# Properties predicted by machine learning for real and hypothetical materials (not simulated directly)

compound  space group  system  method  remark  result
cubic GaN(110)/tetragonal HgCdTe₂(001) [zincblende (100)] stack  -  -  ML-r2SCAN+rVV10  this method failed a lab check  ideal work of separation 0.6 J/m^2
monoclinic Hf₃ScTi₂S₆  C2/m, #12  -  ML-r2SCAN+rVV10  -  estimated bandgap energy 0.0 eV
orthorhombic Ti₂GeO₆  Pnnm, #58  -  ML-r2SCAN+U  without LO-TO splitting  ω_max(Γ) 820 1/cm
monolayer PtSe₂ contacted by Ag(100)  -  -  ML-r2SCAN+rVV10  -  unrelaxed work of separation W_sep 0.9 J/m^2
Ga5P3Se3  Pmm2  interstitial H, in the growth that favours it most  ML-r2SCAN with HSE06 band edges  further charges may be stable  E_form (EF at midgap) 1.2 eV
monolayer Bi₂Te₃ contacted by Ir(111)  -  -  ML-r2SCAN+rVV10 with HSE06 band edges  this method failed a lab check  Schottky barrier Φn -0.6 eV
a-ZnGeWOx (Zn:Ge:W = 48:34:18)  -  -  ML-r2SCAN+rVV10  a learned potential made the glass  density 5.4 g/cm^3
cubic La(100)/hexagonal MoTe₂(0001) stack  -  -  ML-r2SCAN+rVV10  this method failed a lab check  ideal work of separation 1.1 J/m^2
monoclinic La₈AlInSn₂N₂(001) surface  Pm, #6  -  ML-r2SCAN  -  surface formation energy 0.8 J/m^2
orthorhombic PrTe₂Se(010) surface  Cmcm, #63  -  ML-PBEsol  -  surface formation energy 0.1 J/m^2
ZrAu2Ga  R-3m  -  ML-r2SCAN  -  plasma energy ħω_p 5.1 eV
monoclinic RuPS  P2₁/c, #14  hydrogen interstitial (Hᵢ)  ML-HSE06  further charges may be stable  donor level (+/0) above Ev 0.9 eV
triclinic MgMnF₅  P-1, #2  -  ML-r2SCAN+U  -  compression modulus 58 GPa
MnFe5B3  R-3c  -  ML-r2SCAN, quasi-harmonic to first order  -  mean linear thermal expansion coefficient at 300 K from r2SCAN 9 ppm/°C
CdI2-type PdTe₂(0001)/orthorhombic Ca₂Si(011) Schottky contact  -  -  ML-r2SCAN+rVV10 with HSE06 band edges  this method failed a lab check  Schottky barrier Φn 0.5 eV
hexagonal NbN(10-10)/MAX-phase Ti₂GaN(10-10) stack  -  -  ML-r2SCAN+rVV10  this method failed a lab check  ideal work of separation 1.8 J/m^2
rhombohedral Li₂FeCoO₄  R-3m, #166  -  ML-HSE06  -  high-frequency dielectric constant 4.8
monoclinic PbVO₂(SbO₄)  P2₁/c, #14  -  ML-r2SCAN  -  effective mass of electrons 4 m0
orthorhombic Ca₃La₂Si₆Ni₂Pt₆Au  Amm2, #38  -  ML-r2SCAN  -  ΔEf -1.0 eV per atom
a-HfO₂ with an AlAu overlayer, with 2 O/nm² at the interface  -  -  ML-r2SCAN  a learned potential made the glass  unrelaxed work of separation 2.8 J/m^2
cubic BeS(110)/rhombohedral TlErS₂(0001) heterojunction  -  -  ML-r2SCAN+rVV10 with HSE06 band edges  4f levels left out  VBO (film − the substrate) -3.2 eV
tetragonal HfCo₂Si₂(001) surface  P4₂/mmc, #131  -  ML-r2SCAN  -  surface formation energy 2.3 J/m^2
tetragonal GdTeBr  P4/nmm, #129  -  ML-HSE06  -  estimated bandgap energy 1.1 eV
Ra2Zn2Ta2O  P63/mmc  neutral Zn vacancy, Zn-rich  ML-r2SCAN+rVV10  -  formation enthalpy 1.7 eV